Q: What does ML-r2SCAN give for Ga6Al6Nb22C4N3 (Pm, #6)?
A: The interband contribution to ε2 at 0.5 eV is 58.

Task: estimate the ML-r2SCAN+U and PBEsol+U result for Cu2RuO5 (copper ruthenium oxide) (I4mm, #107).
Answer: highest polar longitudinal optical phonon frequency 955 cm-1

Task: estimate the ML-r2SCAN+U shifted to the HSE06 gap result for LiMnInF6 (lithium manganese indium fluoride) (P-31c, #163).
Answer: estimated excess of the optical onset over the energy gap 0.822 eV

Q: What does ML-r2SCAN give for MgIr3Nb2 (P4/m) (remark: probably metallic, and in good metals electrons carry most of the heat)?
A: The glass limit of κ_lat is 0.88 W m⁻¹ K⁻¹.

Q: What does ML-r2SCAN give for BeRaTeH2O2F6 (P1, #1)?
A: The absolute value of the hydrostatic piezoelectric charge coefficient is 4.68 pC/N.

Task: estimate the ML-r2SCAN result for Nd2ZnGa2Pt (P4/n).
Answer: reflectance at a wavelength of 633 nm 53.3 %

Q: What does ML-r2SCAN give for intermetallic SrNi2Co (R3m, #160)?
A: The dip position in the reflection spectrum is 548 nm.

Q: What does ML-r2SCAN shifted to the HSE06 gap give for Ag2BaPuF8 (silver barium plutonium fluoride) (I-4m2, #119)?
A: The birefringence at 589 nm is 0.065.